ML-r2SCAN+rVV10 with HSE06 band edges predicts that substitutional O on the F site (O_F) in Ge₃F₈ (space group P2₁/c) (in the growth limit that most favours this defect) (remark: further charges may be stable) has a formation energy at the VBM for charge state -1 of 3.45 eV.
ML-r2SCAN predicts that Sc₆Rh₈Pb₃ (space group P3m1) has a spectral reflectance R(λ) at 550 nm of 45.6 %.